Machine-learning estimates, not calculations

Within ML-estimated HSE06, a defect pair of Sn replacing Hf and a vanadium interstitial in m-hafnium oxide (remark: shallow levels aren't counted) is found to have a transition level ε(2-/3-) measured from the VBM of 5.35 eV.